Machine-learning estimates, not calculations

We ran ML-r2SCAN+rVV10 on the hexagonal TaGe2(0001)/hexagonal WS2(0001) interface (remark: this method failed a lab check: work of separation) and found that its work of separation is 0.64 J/m².

We ran ML-r2SCAN+rVV10 on the tetragonal MnF2(100)/orthorhombic ScAlN2(010) [wurtzite (10-10)] interface and found that its work of separation is 2.28 J/m².

When P63/mmc Zr3Al3C5(0001) on Pm-3m ScAl3(111) is calculated with ML-r2SCAN+rVV10, the work of separation is 2.65 J/m².

We ran ML-r2SCAN+rVV10 on CoAl(110) in contact with MoC(10−11) (remark: this method has passed no lab check, and failed one on pairs that react) and found that its work of separation is 3.7 J/m².

We ran ML-r2SCAN+rVV10 on P6222 NbGe2(10-10) on P63/mcm Zr5Si3(10-10) and found that its work of separation is 3.49 J/m².

When the cubic V(111)/orthorhombic Ba2ZnBi2(011) interface is calculated with ML-r2SCAN+rVV10 (remark: this method failed a lab check: work of separation), the work of separation is 1.92 J/m².

We ran ML-r2SCAN+rVV10 on P63/mmc Ru(10-11) on P6/mmm HfB2(0001) and found that its work of separation is 5.98 J/m².

We ran ML-r2SCAN+rVV10 on the tetragonal MoO2(001)/cubic CaSe(100) interface (remark: this method failed a lab check: work of separation) and found that its work of separation is 1 J/m².

We ran ML-r2SCAN+rVV10 on the tetragonal LaCuOSe(102)/cubic CdS(100) interface and found that its work of separation is 0.87 J/m².

When P63/mmc WSe2(0001) on P-3m1 MgI2(0001) is calculated with ML-r2SCAN+rVV10, the work of separation is 0.21 J/m².

We ran ML-r2SCAN+rVV10 on the cubic Nb3Sn(110)/cubic Pd(110) interface and found that its work of separation is 5.33 J/m².

When the cubic LaSn3(110)/hexagonal MoP(0001) interface is calculated with ML-r2SCAN+rVV10, the work of separation is 3.29 J/m².

When the cubic Pt(110)/cubic LaRu2(100) interface is calculated with ML-r2SCAN+rVV10, the work of separation is 4.8 J/m².

We ran ML-r2SCAN+rVV10 on the orthorhombic Mo2C(101)/rhombohedral Sr2NI(0001) interface (remark: this method failed a lab check: work of separation) and found that its work of separation is 0.64 J/m².

We ran ML-r2SCAN+rVV10 on the monoclinic As2Te3(001)/hexagonal LaSeF(0001) interface and found that its work of separation is 0.52 J/m².

We ran ML-r2SCAN+rVV10 on Sr(111) in contact with Mo-terminated Mo3Si(110) (remark: this method has passed no lab check, and failed one on pairs that react) and found that its work of separation is 2.26 J/m².

We ran ML-r2SCAN+rVV10 on the cubic Ir2P(100)/cubic Cu3TaS4(100) interface (remark: this method failed a lab check: work of separation) and found that its work of separation is 1.56 J/m².

When the rhombohedral Sb(0001)/cubic ScNi2(111) interface is calculated with ML-r2SCAN+rVV10, the work of separation is 1.84 J/m².

We ran ML-r2SCAN+rVV10 on the cubic Li2S(110)/monoclinic ZrMo2O8(001) interface and found that its work of separation is 0.9 J/m².

When the tetragonal BiOI(001)/tetragonal AgAlSe2(101) interface is calculated with ML-r2SCAN+rVV10, the work of separation is 0.21 J/m².

We ran ML-r2SCAN+rVV10 on the cubic LaRu2(111)/hexagonal Sm(0001) interface and found that its work of separation is 2.47 J/m².

We ran ML-r2SCAN+rVV10 on TiN(001) on LaGaO3(010) (orthorhombic perovskite structure) (remark: this method failed a lab check: a work of adhesion's change between two substrates) and found that its work of separation is 2.96 J/m².

When Fm-3m Ir(111) on P3121 AlPO4(10-10) is calculated with ML-r2SCAN+rVV10 (remark: this method failed a lab check: work of separation), the work of separation is 0.98 J/m².

We ran ML-r2SCAN+rVV10 on the hexagonal NbAu2(10-10)/tetragonal CuInSe2(101) interface (remark: this method failed a lab check: work of separation) and found that its work of separation is 2.27 J/m².

When the cubic Co2MnSn(100)/orthorhombic SrSnO3(010) interface is calculated with ML-r2SCAN+rVV10 (remark: this method failed a lab check: work of separation), the work of separation is 2.84 J/m².

When the cubic LaZn(110)/hexagonal Sr(0001) interface is calculated with ML-r2SCAN+rVV10, the work of separation is 1.13 J/m².

When the tetragonal Mo5Si3(110)/cubic SrO(100) interface is calculated with ML-r2SCAN+rVV10 (remark: this method failed a lab check: work of separation), the work of separation is 1.09 J/m².

We ran ML-r2SCAN+rVV10 on P-421m BaS3(001) on Fm-3m LiCl(100) and found that its work of separation is 0.22 J/m².

We ran ML-r2SCAN+rVV10 on the orthorhombic CaTi2O4(021)/tetragonal MoB(001) interface and found that its work of separation is 3.36 J/m².

When the tetragonal YB4(100)/hexagonal Ru(10-10) interface is calculated with ML-r2SCAN+rVV10, the work of separation is 3.4 J/m².

When the cubic V3Ge(110)/cubic NiSi2(111) interface is calculated with ML-r2SCAN+rVV10, the work of separation is 4.48 J/m².

We ran ML-r2SCAN+rVV10 on the rhombohedral InF3(0001)/hexagonal K3Sb(0001) interface and found that its work of separation is 1.27 J/m².